Output of a DFT surrogate (not simulated directly):

Si/GaAs0.5Sb0.5 on GaSb(110) by ML-HSE06 + SOC (remark: this method failed a lab check) → hole barrier from the first layer into the second -0.16 eV
InGaN (In content 6.25%)/InAlN (In content 25%) on a (10−10) In0.25Al0.75N substrate by ML-HSE06 + SOC (remark: this method failed a lab check) → hole barrier from the first layer into the second 0.27 eV
Al0.25Ga0.75As/In0.5Al0.375Ga0.125P on GaAs(110) by ML-HSE06 + SOC (remark: this method failed a lab check) → hole barrier from the first layer into the second 0.54 eV
In0.5Ga0.5As0.0625Sb0.9375/In0.625Al0.375As0.25P0.75 on a (001) GaAs substrate by ML-HSE06 + SOC (remark: this method failed a lab check) → hole barrier from the first layer into the second 1.66 eV
InGaAs (In content 87.5%)/In0.0625Al0.3125Ga0.625As0.125Sb0.875 on a (110) InP substrate by ML-HSE06 + SOC (remark: this method failed a lab check) → hole barrier from the first layer into the second -0.55 eV
In0.5Al0.1875Ga0.3125As/In0.4375Al0.5625As0.375P0.625 on InP(001) by ML-HSE06 + SOC (remark: this method failed a lab check) → hole barrier from the first layer into the second 0.33 eV
GaAs/AlAsSb (Sb content 37.5%) on a (001) In0.4375Al0.5625As0.375P0.625 substrate by ML-HSE06 + SOC (remark: this method failed a lab check) → hole barrier from the first layer into the second 0.00 eV
ZnSe/In0.5Al0.5As0.0625P0.9375 on InP(001) by ML-HSE06 + SOC (remark: this method failed a lab check) → hole barrier from the first layer into the second -0.19 eV
CdSeTe (Te content 93.75%)/CdTe on a (110) CdTe substrate by ML-HSE06 + SOC (remark: this method failed a lab check) → hole barrier from the first layer into the second -0.02 eV
AlSb/In0.8125Al0.1875As0.9375Sb0.0625 on a (001) GaSb substrate by ML-HSE06 + SOC (remark: this method failed a lab check) → hole barrier from the first layer into the second 0.19 eV
InGaAs (In content 62.5%)/GaAsSb (Sb content 68.75%) on a (001) In0.0625Al0.9375As substrate by ML-HSE06 + SOC (remark: this method failed a lab check) → hole barrier from the first layer into the second -0.60 eV
GaAsP (P content 31.25%)/Ta on a (110) Ge substrate by ML-HSE06 + SOC (remark: this method failed a lab check) → hole barrier from the first layer into the second 0.32 eV